1. Bi2O7Si2 [C2/m], Al_Si defect, under the most favorable growth conditions for the defect: ML-r2SCAN with HSE06 band edges (remark: further charges may be stable) formation energy with Fermi level in mid gap -0.17 eV
2. Ba4In2Se5Te2 [P4/mbm], O_Te defect, under the most favorable growth conditions for the defect: ML-r2SCAN+rVV10 with HSE06 band edges (remark: further charges may be stable) formation energy with Fermi level in mid gap 1.64 eV
3. OS2Sc2 [P21/c], O_S defect, under the most favorable growth conditions for the defect: ML-r2SCAN with HSE06 band edges (remark: further charges may be stable) formation energy with Fermi level in mid gap 1.21 eV
4. BeHgSe2 [Pna21], V_Se defect, under the most favorable growth conditions for the defect: ML-r2SCAN with HSE06 band edges (remark: further charges may be stable) formation energy with Fermi level in mid gap 1.42 eV
5. AgAl3As2Se2 [P-4m2], H_i defect, under the most favorable growth conditions for the defect: ML-r2SCAN with HSE06 band edges (remark: further charges may be stable) formation energy with Fermi level in mid gap 1.74 eV
6. γ-B, Cu_i defect, under the most favorable growth conditions for the defect: ML-r2SCAN with HSE06 band edges (remark: further charges may be stable) formation energy with Fermi level in mid gap 2.71 eV
7. S3SeSi2 [P3m1], Rh_Si defect, under the most favorable growth conditions for the defect: ML-r2SCAN+rVV10 with HSE06 band edges (remark: further charges may be stable) formation energy with Fermi level in mid gap 1.00 eV
8. Sr2B2O5 [Ima2], O vacancy, in the growth that favours it most: ML-r2SCAN with HSE06 band edges (remark: further charges may be stable) formation energy with Fermi level in mid gap 0.68 eV